| Crystal | Symmetry | Case | Functional | Remark | Result |
|---|---|---|---|---|---|
| Hf₄Cr₃Ag₂Si₃O₂₄ | #1 | - | ML-HSE06 | - | electronic dielectric constant 3.4 |
| HfCuGaSe₃ | #63 | T = 300 K | ML-r²SCAN | - | monoisotopic lattice thermal conductivity 1.1 W/(m·K) |
| La₂O₃-PbO-Nb₂O₅-TiO₂ glass (molar ratio 41.5:33.8:12.3:12.3) | - | - | ML-r2SCAN+rVV10 | a learned potential made the glass | formation energy per atom -3.2 eV per atom |
| OsZrH₃(010) surface | #63 | - | ML-r2SCAN+rVV10 | - | specific surface energy 1.1 J/m² |
| Os₃TiZrSc | #186 | - | ML-r²SCAN | - | bare plasma frequency ω_pl 4.1 eV |
| Cu₂As₄Se₃Cl₂ | #11 | - | ML-r2SCAN+rVV10 | - | conduction-band effective mass 0.9 m₀ |
| V2ZnSb6O18 | C2/c | (110) surface | ML-RPBE | - | H adsorption energy (RPBE) -0.8 eV |
| Zn₀.₈₁₂₅Mg₀.₁₈₇₅Se₀.₅₆₂₅Te₀.₄₃₇₅/Ga₀.₂₅In₀.₇₅As heterostructure grown on Al₀.₁₂₅Ga₀.₈₇₅Sb(001) | - | - | ML-HSE06 + SOC | this method failed a lab check | VBO (Zn₀.₈₁₂₅Mg₀.₁₈₇₅Se₀.₅₆₂₅Te₀.₄₃₇₅ − In₀.₇₅Ga₀.₂₅As) -0.5 eV |
| HfRh/CdSe(10-10) interface | - | - | ML-r²SCAN | - | interface energy E_int 0.0 J/m² |
| monoclinic BiBa₂SbO₆ | - | Ge_Sb, in the growth regime where the defect forms most readily | ML-r2SCAN with HSE06 band edges | further charges may be stable | E_form (E_F at midgap) 0.9 eV |
| TcK₂Cl₂Br₄ | #12 | - | ML-r2SCAN+rVV10 | - | conduction-band effective mass 4 m₀ |
| CoFe₃Y₂Ge₄ | #21 | - | ML-r²SCAN | - | bulk modulus K 108 GPa |
| CuMg₃Y₄(211) surface | #229 | - | ML-RPBE | - | RPBE E_ad(CO) -2.3 eV |
| PbSnO₃/BaTi₀.₇₅Hf₀.₂₅O₃ heterostructure grown on SrSnO₃(001) | - | - | an ML model of a dielectric-dependent hybrid + SOC | this method failed a lab check | VBO (PbSnO₃ − BaHf₀.₂₅Ti₀.₇₅O₃) 0.5 eV |
| AlFe₃Zn₂ | #194 | - | ML-r²SCAN | - | formation energy per atom 0.0 eV per atom |
| C₁₇H₁₈O₄ | #9 | - | ML-r²SCAN | without LO-TO splitting | highest phonon wavenumber at q = 0 (without LO–TO splitting) 3160 cm⁻¹ |